Estimates for ideal, clean interfaces

[ML-r²SCAN+rVV10] film of TaAs(001) on WSi2(001): interfacial work of separation = 4.6 J/m2
[ML-r²SCAN+rVV10] film of Hf3Si2(110) on NbSe3(001): interfacial work of separation = 4.1 J/m2